Estimated by a model fitted to DFT

{"formula": "alpha-GaN", "case": "Ga-site Sb next to the vanadium interstitial", "xc": "ML-estimated HSE06", "binding energy of the complex (energy released on pairing) for Sb(Ga)^2+ + vanadium(i)^3+ ⇌ (Sb(Ga)-vanadium(i))^5+ [eV]": -2.31}
{"formula": "baddeleyite-type HfO2", "case": "complex of a Li atom at an interstitial site and a Ni interstitial", "xc": "ML-predicted HSE06", "defect-pair binding energy for Li_i(+1) + Ni_i(-1) → Li_i–Ni_i(0) [eV]": 0.55}
{"formula": "ceria (CeO2)", "sg": "Fm-3m", "case": "nearest-neighbor pair of a Ni_Ce substitution and Hf at a Ce site", "xc": "ML-predicted HSE06", "stabilization energy of the pair in Hf_Ce(+1) + Ni_Ce(+1) → Hf_Ce–Ni_Ce(+2) [eV]": 0.36}
{"formula": "TiO2", "sg": "I41/amd", "case": "vanadium migration by the interstitial mechanism, anatase, charge +2", "xc": "ML-predicted HSE06 hybrid DFT", "migration barrier [eV]": 1.24}
{"formula": "Al2O3", "case": "Se_O-V_O pair with charge +2, corundum", "xc": "ML-predicted r2SCAN", "kinetic barrier to long-range diffusion [eV]": 2.73}
{"formula": "InGaZnO4", "sg": "P2/m", "case": "Al on Zn's site next to Zn on Ga's site, an ordered alloy", "xc": "estimated HSE06", "complex binding energy, Al_Zn(+1) + Zn_Ga(-1) → Al_Zn–Zn_Ga(0) [eV]": 0.44}
{"formula": "zinc-blende GaSb", "case": "interstitial Br atoms with charge +1", "xc": "ML-HSE06", "kinetic barrier to long-range diffusion [eV]": 1.13}
{"formula": "ZrSiO4", "sg": "I41/amd", "case": "Ag on Si's site next to N on O's site", "xc": "ML-predicted HSE06", "complex binding energy, Ag_Si(0) + N_O(+4) → Ag_Si–N_O(+4) [eV]": 4.76}
{"formula": "MgO", "sg": "Fm-3m", "case": "Pd_i^+1, rock-salt", "xc": "ML-r2SCAN", "migration barrier [eV]": 0.43}
{"formula": "ZnO", "sg": "P63mc", "case": "Se_O-V_O pair [+2], wurtzite", "xc": "surrogate HSE06", "kinetic barrier to long-range diffusion [eV]": 1.88}
{"formula": "zinc-blende AlAs", "case": "extra C atom between lattice sites as a nearest neighbour of the Ti_Al substitutional defect", "xc": "ML-estimated HSE06", "remark": "shallow levels aren't counted", "location of ε(+1/0) above the valence band edge [eV]": 0.78}
{"formula": "alpha-SnO", "case": "Ga_Sn substitutional defect and Hf on the Sn sublattice side by side", "xc": "ML-predicted HSE06", "fixed-charge binding energy for Ga_Sn(+1) + Hf_Sn(0) → Ga_Sn–Hf_Sn(+1) [eV]": 0.03}
{"formula": "In0.5Ga0.5As, with In and Ga in alternate (001) planes (the real alloy is mostly random)", "case": "complex of Hf on the In site and an In vacancy", "xc": "ML-HSE06", "remark": "shallow levels aren't counted", "E(-1/-2) − E_VBM [eV]": 0.56}
{"formula": "SiC", "case": "vacancy-assisted Ni on Si sites (with V_Si) carrying total charge -1, 3C", "xc": "ML-predicted r2SCAN", "rate-limiting migration barrier [eV]": 3.55}
{"formula": "rutile SnO2", "sg": "P42/mnm", "case": "Hf_Sn-V_Sn complex", "xc": "ML-predicted HSE06", "binding energy for Hf_Sn(0) + v_Sn(-3) → Hf_Sn–v_Sn(-3) [eV]": 1.03}
{"formula": "Hf0.5Zr0.5O2 in hafnia's polar orthorhombic form, with Hf and Zr in alternate (001) planes", "case": "complex of Sr substituting for Hf and substitutional Ge on the Zr site at nearest-neighbour separation", "xc": "estimated HSE06", "complex binding energy with E_F at the conduction band's bottom [eV]": -0.27}
{"formula": "beta-Ga2O3", "sg": "C2/m", "case": "Mo on Ga's site next to Zn on Ga's site", "xc": "ML-HSE06", "remark": "shallow levels aren't counted", "+2/+1 ionization level above the VBM [eV]": 1.75}
{"formula": "cubic BN", "case": "complex of Mo on the B site and the N vacancy", "xc": "estimated HSE06", "remark": "shallow levels aren't counted", "transition level above valence band (-1/-2) [eV]": 5.22}
{"formula": "germanium", "case": "nearest-neighbour pair of a single K atom replacing Ge and substitutional C on the Ge site", "xc": "ML-predicted HSE06", "Fermi-level-dependent binding energy at mid-gap [eV]": 1.31}
{"formula": "zinc-blende SiGe", "case": "F_i defect and Fe at an interstitial site side by side, an ordered alloy", "xc": "ML-estimated HSE06", "remark": "shallow levels aren't counted", "+2/+1 level below the conduction band minimum [eV]": 1.06}
{"formula": "c-Si", "case": "complex of bismuth replacing a silicon atom and interstitial sodium", "xc": "ML-HSE06", "defect-pair binding energy for Bi_Si(0) + Na_i(+1) + e⁻ → Bi_Si–Na_i(0) [eV]": 0.18}
{"formula": "monoclinic ZrO2", "sg": "P21/c", "case": "Mn on Zr's site next to Ti on Zr's site", "xc": "ML-predicted HSE06", "remark": "shallow levels aren't counted", "0/-1 level relative to the VBM [eV]": 1.93}
{"formula": "zinc-blende ZnS", "sg": "F-43m", "case": "H atom at an interstitial site beside Mg on the Zn site", "xc": "estimated HSE06", "binding energy (positive if they attract) (Mg_Zn(0) + H_i(+1) → Mg_Zn–H_i(+1)) [eV]": 0.18}
{"formula": "cubic In2O3", "case": "gallium substituting for indium beside iron on the indium site", "xc": "ML-predicted HSE06", "defect-pair binding energy for Fe_In(-1) + Ga_In(0) → Fe_In–Ga_In(-1) [eV]": -0.06}